In4As3N (#215), In–N antisite pair, charge: 0
functional: ML-r2SCAN
energy cost of swapping two nearby atoms: 3.36 eV

SrCdHf2O6 (#31), Sr–Cd antisite pair, charge: 0
functional: ML-r²SCAN+U
energy cost of swapping two nearby atoms: 0.50 eV

WIrAs (#62), Ir–W antisite pair, charge: 0
functional: ML-r2SCAN
energy cost of swapping two nearby atoms: 1.54 eV

RhMn6Ge6 (#191), Ge–Mn antisite pair, charge: 0
functional: ML-r2SCAN
energy cost of swapping two nearby atoms: 1.94 eV